Compound & Space group & Theory & Conduction-band effective mass [m₀] \\
\hline
BaLi$_2$Sb$_2$O$_8$ & P$\bar{1}$ & ML-DFT (r2SCAN) & 1.00 \\
NbH$_4$LiPO$_3$F & P2$_1$/c & ML-r²SCAN+rVV10 & 6.3 \\